Learned estimates of DFT results for materials that may not exist.

| formula | space group | system | method | result |
|---|---|---|---|---|
| tetragonal intermetallic Ti3Cu5 | P4/mmm, No. 123 | - | ML-r2SCAN | interband ε2 (0.75 eV) 39 |
| tetragonal scandium zirconium phosphide (Sc2Zr4P3) | P42/mnm, No. 136 | neutral phosphorus vacancy (V_P) | ML-r2SCAN | change of the net moment by a vacancy 0.00 μB |